Machine-learning estimates for materials that may not exist (not calculations):

ML-r2SCAN+rVV10 gives Ti11InGa10Sn2 [R3m, No. 160] an atomisation energy per atom of 4.41 eV per atom.
ML-r²SCAN gives Te2Ni3Sn2 [P-4m2, No. 115] a saturation magnetization of 0.026 T.
ML-r2SCAN shifted to the HSE06 gap predicts that LaTm(PO4)2 [P-3m1, No. 164] has an optical birefringence at 589 nm of 0.037.
ML-r²SCAN predicts that CsSi(As2O7)F [P21] has a stiffness matrix element C13 of 17 GPa.